Approximate values from a learned model for known or invented materials (not first-principles results):

[ML-r2SCAN+rVV10] NiSb(101̄0) (P6₃/mmc) grown on TmAu(100) (Pm3̄m): contact potential = 1.16 eV
[ML-r2SCAN+rVV10] Cr₃C(011) (Pnma) grown on Mg(101̄0) (P6₃/mmc): contact potential = 0.88 eV
[ML-r2SCAN+rVV10] NbSe₂(0001) (P6₃/mmc) grown on Zr₃Al₃C₅(0001) (P6₃/mmc): contact potential = 2.78 eV
[ML-r2SCAN+rVV10] Na(110) (Im3̄m) grown on Ni₃P(110) (I4̄): contact potential = -1.88 eV
[ML-r2SCAN+rVV10] PrMg(110) (Pm3̄m) grown on Cu(111) (Fm3̄m): contact potential = -1.48 eV
[ML-r2SCAN+rVV10] P6/mmm ThNi2(10-10) on P6/mmm TaB2(0001), fit 4: contact potential = -0.70 eV
[ML-r2SCAN+rVV10] Pt(111) (Fm3̄m) grown on ScPt(110) (Pm3̄m): contact potential = 2.16 eV
[ML-r2SCAN+rVV10] Sn(100) (I4₁/amd) grown on Th(100) (Fm3̄m): contact potential = 0.50 eV
[ML-r2SCAN+rVV10] Be(0001) (P6₃/mmc) grown on TiSi(001) (Pnma): contact potential = 1.44 eV
[ML-r2SCAN+rVV10] Pm-3m LaPd3(100) on P-62m TaN(10-10): contact potential = 0.69 eV
[ML-r2SCAN+rVV10] I4/mcm Mo5Ge3(101) on I4/m Hf5Te4(110), fit 2: contact potential = 0.97 eV
[ML-r2SCAN+rVV10] W(110) (Im3̄m) grown on Co₂MnSi(111) (Fm3̄m): contact potential = 0.88 eV
[ML-r2SCAN+rVV10] PtSn₂(111) (Fm3̄m) grown on PtCoO₂(011̄2) (R3̄m): contact potential = -0.82 eV
[ML-r2SCAN+rVV10] PrMg(100) (Pm3̄m) grown on NiAl(111) (Pm3̄m): contact potential = -1.99 eV
[ML-r2SCAN+rVV10] In(001) (I4/mmm) grown on Al(110) (Fm3̄m): contact potential = -0.14 eV
[ML-r2SCAN+rVV10] TiC(100) (Fm3̄m) grown on Cu(110) (Fm3̄m), fit 3: contact potential = 0.04 eV
[ML-r2SCAN+rVV10] Li(100) (Im3̄m) grown on Co(111) (Fm3̄m): contact potential = -2.11 eV
[ML-r2SCAN+rVV10] Ti₂GaN(0001) (P6₃/mmc) grown on PrHg(110) (Pm3̄m): contact potential = 1.46 eV
[ML-r2SCAN+rVV10] Sn(110) (I4₁/amd) grown on LuS(100) (Fm3̄m): contact potential = 2.13 eV
[ML-r2SCAN+rVV10] Ti₂AlN(0001) (P6₃/mmc) grown on TiAl₃(001) (I4/mmm): contact potential = 0.54 eV
[ML-r2SCAN+rVV10] PrPt₂(111) (Fd3̄m) grown on TiSe₂(0001) (P3̄m1): contact potential = -2.03 eV
[ML-r2SCAN+rVV10] Ni₂Si(001) (Pnma) grown on HfC(100) (Fm3̄m): contact potential = 0.58 eV
[ML-r2SCAN+rVV10] Nb(110) (Im3̄m) grown on Gd₂BiO₂(101) (I4/mmm): contact potential = 1.24 eV
[ML-r2SCAN+rVV10] Ta₂B(211) (I4/mcm) grown on Pt₂Ge₃(100) (Pnma): contact potential = -0.01 eV